Approximate values: calculated results with some random noise added.

For As for Si in plane 5 (site 1, with 1 Ge and 3 Si as neighbours) at a contact of amorphous Ti0.50(Si,Ge)0.50 on Si0.5Ge0.5, sample 4, approximate r2SCAN (VASP, relaxed) gives the segregation energy E_seg from the bulk as -0.32 eV.
For reference, the approximate r2SCAN (VASP, relaxed, spin orbit: False) segregation energy E_seg from the bulk for In substituting for Si on the film side of the interface between Si and amorphous Ti0.50Si0.50 (sample 13, site 1, coordinated by 3 Ti and 3 Si) is -1.20 eV.
Evaluating the segregation energy E_seg from the bulk for In for Si in plane 3 (site 1, with 2 Ge and 2 Si as neighbours) at a contact of amorphous Ti0.62(Si,Ge)0.38 on Si0.5Ge0.5, sample 1 with approximate HSE06 + spin-orbit coupling gives about -0.30 eV.
For P for Ge in the film (site 5, with 3 Ti and 2 Si as neighbours) at a contact of amorphous Ti0.33(Si,Ge)0.67 on Si0.5Ge0.5, sample 3, approximate r2SCAN (VASP, relaxed) gives the segregation energy E_seg from the bulk as about -1.37 eV.
For the segregation energy E_seg from the bulk of sample 17 of silicon contacted by amorphous Ti0.50Si0.50 with the Si atom at site 4 of plane 2 (adjacent to 3 Ti and 3 Si) replaced by P, approximate HSE06 + spin-orbit coupling (Ansatz) yields about -0.5 eV.
Approximate HSE06 (VASP, unrelaxed) | the Ga impurity occupying Si site 3 in layer 2 of an amorphous Ti0.50(Si,Ge)0.50 contact to Si0.5Ge0.5 (2 Ge and 2 Si neighbors, wide sample 6) | segregation energy E_seg from the bulk | about -0.20 eV
Going by approximate HSE06 + spin-orbit coupling, the segregation energy E_seg from the bulk for Ga for Ge in the film (site 11, with 5 Ti, 2 Ge and 1 Si as neighbours) at a contact of amorphous Ti0.50(Si,Ge)0.50 on Si0.5Ge0.5, sample 11 should be -0.59 eV.
Within the approximate r2SCAN (Ansatz, on VASP's structure, k points: 4) approximation, the segregation energy E_seg from the bulk for sample 11 of silicon contacted by amorphous Ti0.50Si0.50 with the Si atom at site 3 of plane 1 (adjacent to 6 Ti and 2 Si) replaced by As takes the value about -1.02 eV.
When sample 4 of silicon contacted by amorphous Co0.50Si0.50 with the Si atom at site 3 of plane 1 (adjacent to 3 Co and 2 Si) replaced by B is treated with approximate HSE06 (VASP, unrelaxed, k points: 2), the segregation energy E_seg from the bulk is -0.91 eV.
Entry for tin substituted for germanium on the film side of the interface between amorphous Ti0.33(Si,Ge)0.67 and the Si0.5Ge0.5 substrate (sample 2, site 1, surrounded by 1 Ti and 4 Ge): approximate HSE06 + spin-orbit coupling segregation energy E_seg from the bulk = about -0.49 eV.
Turning to the Sn-doped a-Ni0.50Si0.50/Si contact (sample 4, dopant on Si site 1 in plane 2, with 4 Si neighbors), the approximate HSE06 + spin-orbit coupling segregation energy E_seg from the bulk amounts to 0.28 eV.
For reference, the approximate r2SCAN (Ansatz, on VASP's structure, k points: 4, spin orbit: False) segregation energy E_seg from the bulk for an amorphous Hf0.50Si0.50 contact on Si (sample 4) with S at void site 3 of the film, next to 1 Hf and 5 Si atoms is about -2.93 eV.
